# ML estimates for known or invented materials (not calculations)

Calculations on hexagonal CaNi6Ga4 [No. 187] with ML-r2SCAN meta-GGA yield a smallest eigenvalue of the unscreened plasma frequency tensor of 3.25 eV.

With ML-r2SCAN+rVV10, we obtain for Rb2BaSnTe4 [I-42m] a longitudinal wave velocity of 2.60 km s⁻¹.

With ML-r2SCAN+rVV10, we obtain for ZnO(11-20) covered by IrP3(110) a dipole-induced potential shift at the interface of -0.22 eV.

Calculations on Ru3Ni24As5 [Ibam] with ML-r2SCAN meta-GGA yield a cohesive energy (E_coh) of 4.56 eV/atom.

With ML-r2SCAN meta-GGA, we obtain for orthorhombic GdRhC2 [No. 38] an elastic constant C66 of 64.9 GPa.

Calculations on Ba2ZnSi4B2O14 [I-42m] with ML-r2SCAN meta-GGA yield a maximum longitudinal piezoelectric voltage coefficient g_33* of 27 mV m/N.

With ML-r2SCAN meta-GGA, we obtain for rhombohedral YPd7Te2 [No. 148] an Im(ε) at 633 nm of 18.3.

With ML-r2SCAN meta-GGA, we obtain for tetragonal La2MnZnAs2O2 [No. 115] a V/N of 19.4 A^3/atom.

Calculations on monoclinic LiMnSbS3 [No. 11] with ML-r2SCAN+rVV10 shifted to the HSE06 gap yield an E_onset (direct absorption, α = 1/μm) of 1.89 eV.

Calculations on Sn3EuNb2O9 [P-3m1] with ML-r2SCAN meta-GGA yield a theoretical density of 6.20 g/cm^3.

Calculations on orthorhombic GaCo2Ir [No. 62] with ML-r2SCAN meta-GGA yield an ε″ (interband, 1 eV) of 42.2.

With ML-r2SCAN+U+rVV10, we obtain for trigonal CeMnI6 [No. 162] a maximum sphere-projected spin moment of 4.56 μ_B.

Calculations on tetragonal ordered SrTe0.8Se0.2 [No. 139] (300 K) with ML-r2SCAN+rVV10 yield a cutoff frequency for 90% of the phonon heat transport of 96 1/cm.

With ML-r2SCAN meta-GGA, we obtain for tetragonal Ba2ScSn4Sb3 [No. 115] an ε″ (interband, 5 eV) of 6.45.

Calculations on tetragonal La2Cr6SiC [No. 107] with ML-r2SCAN meta-GGA yield an elastic constant C33 of 139 GPa.

With ML-r2SCAN meta-GGA, we obtain for rhombohedral Sr3Ti2P2Pd2Pt2Au6 [No. 166] a L* (CIELAB colour) of 76.1.